Estimated by a model fitted to DFT

MgO (Fm-3m), boron hopping via vacancies, rock-salt, on Mg's site, paired with a vacancy of Mg, charge -1
functional: estimated HSE06
hopping barrier for long-range diffusion: 2.11 eV